Calculated results with some random noise added

We ran approximate HSE06 on a complex of Cl in place of one S atom and a V_S vacancy in bulk 2H-MoS2 and found that its neutral complex dissociation energy is 0.12 eV.

We ran approximate HSE06 on B in place of one Si atom beside an Al atom occupying a Si site in hafnon, HfSiO4 (remark: Al_Si–B_Si can rearrange into a lower defect) and found that its E_B (neutral) is 1.13 eV.

We ran approximate HSE06 on a complex of chlorine on the oxygen site and a hydrogen atom at an interstitial site in monoclinic ZrO2 (P21/c) (remark: the host may rearrange around Cl_O(+3)) and found that its complex binding energy, Cl_O(+3) + H_i(+1) → Cl_O–H_i(+4) is 0.21 eV.

We ran approximate HSE06 on the nearest-neighbour configuration of N at a site normally held by O and Ge on the Ga sublattice in β-Ga2O3 and found that its binding energy for all-neutral constituents is 2.64 eV.

When C on O's site next to Mo on In's site in bixbyite In2O3 is calculated with approximate HSE06 (remark: the host may rearrange around C_O–Mo_In(+8); C_O–Mo_In(+8) may not be converged; C_O(+5) may not be converged; a level of C_O–Mo_In may be missing), the pair binding energy at total charge +8 is -4.39 eV.

When a nearest-neighbor pair of an O atom at an interstitial site and W replacing a Hf atom in monoclinic HfO2 (P21/c) is calculated with approximate HSE06, the pair binding energy (W_Hf(+1) + O_i(-2) → W_Hf–O_i(-1)) is 0.56 eV.

When F on O's site next to Mg on Hf's site in HfZrO4 (Pc) (an ordered alloy) is calculated with approximate HSE06, the binding energy evaluated at mid-gap is 0.61 eV.

When Ca on Ga's site next to F on N's site in wurtzite GaN is calculated with approximate HSE06, the binding energy for all-neutral constituents is 3.59 eV.

When substitutional B on the C site and substitutional Si on the C site side by side in 4H-SiC is calculated with approximate HSE06, the binding energy (positive if they attract) (Fermi level at the valence band's top) is 1.28 eV.

When the 1NN complex of the Al-on-Ge substitution with Ga on the Ge sublattice in rutile GeO2 is calculated with approximate HSE06, the binding energy (positive if they attract) (Al_Ge(-1) + Ga_Ge(-1) → Al_Ge–Ga_Ge(-2)) is -0.37 eV.

When C on As's site next to Te on As's site in B3 AlAs is calculated with approximate HSE06, the binding energy for all-neutral constituents is 2.62 eV.

When one F atom in an interstitial position next to interstitial F in α-quartz SiO2 is calculated with approximate HSE06 (remark: the host may rearrange around F_i–F_i(0); F_i can rearrange into a lower defect), the binding energy (positive if they attract) (between neutral defects) is 2.42 eV.

When the Mg_Al-N_O pair in α-Al2O3 is calculated with approximate HSE06, the energy gain upon Mg_Al(-1) + N_O(+2) → Mg_Al–N_O(+1) is 1.13 eV.

We ran approximate HSE06 on the nearest-neighbour configuration of the P_Si substitutional defect and one As atom in place of a host Si atom in silicon and found that its binding energy (positive if they attract) (Fermi level at the conduction band's bottom) is 0.16 eV.

We ran approximate HSE06 on the 1NN complex of one Si atom in place of a host Al atom with a single Al vacancy in rhombohedral LaAlO3 (remark: the host may rearrange around Si_Al–v_Al(0)) and found that its charge-neutral pair binding energy is 4.79 eV.

When B on Ge's site next to interstitial H in zinc-blende SiGe (F-43m) (an ordered alloy) is calculated with approximate HSE06, the binding energy for B_Ge(-1) + H_i(-1) → B_Ge–H_i(-2) is -0.18 eV.

We ran approximate HSE06 on Be on C's site next to Si on C's site in cubic diamond (C) and found that its pair binding energy (Be_C(0) + Si_C(0) → Be_C–Si_C(0)) is 3.17 eV.

We ran approximate HSE06 on a nearest-neighbor pair of interstitial H and Al on the Si site in β-Si3N4 and found that its binding energy (positive if they attract) (Al_Si(-1) + H_i(+1) → Al_Si–H_i(0)) is 0.97 eV.

We ran approximate HSE06 on the nearest-neighbour configuration of Si at a site normally held by B and O at a site normally held by N in bulk hexagonal BN and found that its binding energy (positive if they attract) (between neutral defects) is 2.66 eV.

We ran approximate HSE06 on C on N's site next to Ti on Al's site in wurtzite AlN and found that its reaction energy gain for C_N(-1) + Ti_Al(0) → C_N–Ti_Al(-1) is -0.55 eV.

When a complex of substitutional Ga on the As site and a vacancy on the As sublattice at nearest-neighbour separation in zinc-blende GaAs is calculated with approximate HSE06 (remark: Ga_As–v_As can rearrange into a lower defect; v_As can rearrange into a lower defect), the binding energy associated with Ga_As(-2) + v_As(+1) → Ga_As–v_As(-1) is 0.79 eV.

When the S_P-Se_P complex in zinc-blende InP (F-43m) is calculated with approximate HSE06, the binding energy (positive if they attract) (Fermi level at the conduction band's bottom) is -0.41 eV.